At the ML-r²SCAN level, a (001)-oriented tetragonal InY5S4 surface (space group #87) shows a work function of 2.91 eV.
At the ML-r²SCAN+rVV10 with HSE06 band edges level, the cubic ScPt(110)/cubic AlP(110) interface (remark: this method failed a lab check) shows an electron barrier of 0.53 eV.